triclinic CaLaSiB3N6 in No. 2 / ML-r²SCAN+rVV10 / compression modulus 139 GPa
monoclinic La2MgIn3 in No. 8 / ML-r2SCAN meta-GGA / compression modulus 52 GPa
Y3Sc6AlIn2S18 in R3 / ML-r2SCAN meta-GGA / compression modulus 75 GPa
trigonal selenium monosulfide (SeS) in No. 152 / ML-r²SCAN+rVV10 / compression modulus 16.5 GPa
monoclinic Cr2V4Se9 in No. 15 / ML-r2SCAN meta-GGA / compression modulus 72 GPa
orthorhombic VMn2Ir3Au2 in No. 51 / ML-r2SCAN meta-GGA / compression modulus 201 GPa
hexagonal Zr2Sn2SbTeAs in No. 191 / ML-r2SCAN meta-GGA / compression modulus 74 GPa
K2ZrO3 in Fddd / ML-r2SCAN meta-GGA / compression modulus 65 GPa